- tetragonal La₄Rh₅Cu in P4/mmm, tetragonal: ML-r²SCAN real permittivity ε′ at 633 nm 1.8
- Co3Si in Cmcm: ML-r²SCAN real permittivity ε′ at 633 nm -2.2
- tetragonal RuAgGe in P4/nmm, tetragonal: ML-r²SCAN real permittivity ε′ at 633 nm 4.1
- hexagonal Nb₂V₃Fe in P6₃/mmc, hexagonal: ML-r²SCAN real permittivity ε′ at 633 nm 1.0
- orthorhombic Mg₃PdPt in Pmmn, orthorhombic: ML-r²SCAN real permittivity ε′ at 633 nm -12.2
- hexagonal Zr₅Ga₄ in P6₃/mcm, hexagonal: ML-r²SCAN real permittivity ε′ at 633 nm 1.0
- orthorhombic CaZr₉Sn₂Pd₄Au₄ in Pmm2, orthorhombic: ML-r²SCAN real permittivity ε′ at 633 nm 1.0
- tetragonal MoFe₃Pt₄ in P4/mmm, tetragonal: ML-r²SCAN real permittivity ε′ at 633 nm -4.7
- Ba4La4Y2V5Rh3 in P3: ML-r²SCAN real permittivity ε′ at 633 nm -1.8
- Sc7AlGaCoBi2 in P4/mmm: ML-r²SCAN real permittivity ε′ at 633 nm 4.7
- La4PdAsS2 in P2/m: ML-r²SCAN real permittivity ε′ at 633 nm 3.1
- Ba2Y2Zn18Ga3Rh7 in P4bm: ML-r²SCAN real permittivity ε′ at 633 nm -6.1